ML estimates (not calculations):

When the (10-1) surface of NaBaCaSiO4F (space group P21/c) is calculated with ML-DFT (r2SCAN), the surface energy per unit area is 0.80 J m-2.